# Estimates from a network trained on simulations for materials that may not exist (not calculations)

ML-HSE06+SOC run on In0.125Al0.5625Ga0.3125N/In0.25Al0.125Ga0.625N on ZnO(0001) (remark: this method failed a lab check) finished: valence band offset Ev(In0.125Al0.5625Ga0.3125N) − Ev(In0.25Al0.125Ga0.625N) = -0.36 eV
ML-DFT-r2SCAN run on La4NiPd (F-43m) finished: ħω_p = 1.53 eV
ML-RPBE run on CaZn(110) slab (Pm-3m) finished: energy of nitrogen adsorption with the revised Perdew–Burke–Ernzerhof (RPBE) functional = -0.40 eV
ML-r2SCAN+rVV10 run on AcRu2Zn2(110) slab (I4/mmm) finished: vacuum work function = 3.70 eV
ML-DFT-r2SCAN run on Re3B on ZnTe(001) finished: interface energy per unit area = 2.06 J/m^2
ML-r2SCAN+rVV10 with HSE06 band edges run on GaSeI (Pnnm), Se-on-Ga antisite (Se_Ga), in the growth that favours it most (remark: further charges may be stable) finished: formation energy for EF in the middle of the band gap = 1.63 eV
ML-r2SCAN+rVV10 run on PrB6(111)/CoSn(10-10) interface, lattice match 3 (remark: this method failed a lab check) finished: interfacial work of separation = 1.99 J/m^2
ML-DFT-HSE06 run on CuAu2InO6 (P2) finished: electronic dielectric constant = 7.38
an ML model of a dielectric-dependent hybrid+SOC run on SrZrO3/Sr0.5Pb0.5SnO3 heterojunction, coherently strained to (001)-oriented PbHfO3 (remark: this method failed a lab check) finished: conduction band offset Ec(Sr0.5Pb0.5SnO3) − Ec(SrZrO3) = -1.86 eV
ML-DFT-r2SCAN run on amorphous SiO2/HfO2 with an oxide layer of 50% Ho and 50% Ga (remark: a learned potential made the glass; this method failed a lab check; the HfO2 is largely crystalline) finished: ΔVth = -0.152 V
ML-DFT-r2SCAN run on La3ScIn8Ag17 (C2/m) finished: formation enthalpy = -0.25 eV atom⁻¹
ML-r2SCAN+rVV10 run on GaLa3N4 (Cm) finished: predicted bandgap energy = 1.19 eV
ML-DFT-r2SCAN run on YBa3(211) slab (Pm-3m) finished: vacuum work function = 2.42 eV
ML-G0W0 with spin-orbit coupling run on BaCdTe2 (I4/mcm) finished: predicted bandgap energy = 2.04 eV
ML-r2SCAN+rVV10 run on amorphous Zn40Sn34Al26 oxide (remark: a learned potential made the glass) finished: mass density = 5.47 g/cm^3
ML-DFT-HSE06 run on amorphous Al33Sc30Si30Ta7 oxide (remark: a learned potential made the glass) finished: predicted electronic gap counting tail states = 5.42 eV